Values estimated by a neural network

When SrCaMnO4 (space group I4mm) is calculated with ML-r2SCAN, the dimensionless Fröhlich hole–phonon coupling constant is 3.16.